Approximate values: calculated results with some random noise added.

Based on approximate r2SCAN, the conduction-band edge of In₀.₅Al₀.₅As above that of In₀.₅Ga₀.₅As for the junction between the In₀.₅Al₀.₅As layer and the underlying (001)-oriented In₀.₅Ga₀.₅As is estimated at 0.74 eV.
Property: conduction-band edge of In₀.₅Al₀.₅As above that of InP; system: the junction between the In₀.₅Al₀.₅As layer and the underlying (001)-oriented InP; approximate HSE06 value: about 0.14 eV.
The short answer is that the approximate HSE06 conduction-band edge of InAs above that of GaSb for the junction between the InAs layer and the underlying (001)-oriented GaSb is -0.88 eV.
Using approximate HSE06, we find that the conduction-band edge of In₀.₅Al₀.₅As above that of In₀.₅Ga₀.₅As for the junction between the In₀.₅Al₀.₅As layer and the underlying (001)-oriented In₀.₅Ga₀.₅As is 0.60 eV.
In approximate r2SCAN, the conduction-band edge of In₀.₅Ga₀.₅P above that of GaAs associated with the junction between the In₀.₅Ga₀.₅P layer and the underlying (001)-oriented GaAs is about 0.3 eV.
Modelling the junction between the Al₀.₂₅Ga₀.₇₅N layer and the underlying (0001)-oriented GaN with approximate HSE06, one finds that the conduction-band edge of Al₀.₂₅Ga₀.₇₅N above that of GaN is about 0.2 eV.
If approximate HSE06 is used for the junction between the Al₀.₂₅Ga₀.₇₅As layer and the underlying (001)-oriented GaAs, the resulting conduction-band edge of Al₀.₂₅Ga₀.₇₅As above that of GaAs is 0.1 eV.
The approximate HSE06 number for the conduction-band edge of GaAs above that of Ge of the GaAs/Ge(110) interface is 0.12 eV.
Result for the interface of Si0.75Ge0.25 on Si(110) (remark: the alloy is an ordered stand-in), approximate HSE06 level, conduction-band edge of Si₀.₇₅Ge₀.₂₅ above that of Si: about -0.1 eV.
Using approximate r2SCAN, we find that the conduction-band edge of In₀.₂₅Ga₀.₇₅As above that of GaAs for the junction between the In₀.₂₅Ga₀.₇₅As layer and the underlying (001)-oriented GaAs is -0.2 eV.
The approximate HSE06 result for the conduction-band edge of Si₀.₇₅Ge₀.₂₅ above that of Si of the Si₀.₇₅Ge₀.₂₅/Si(110) interface (remark: the alloy is an ordered stand-in) is -0.13 eV.
Applied to the junction between the Al₀.₂₅Ga₀.₇₅As layer and the underlying (001)-oriented GaAs, approximate HSE06 gives the conduction-band edge of Al₀.₂₅Ga₀.₇₅As above that of GaAs as about 0.27 eV.
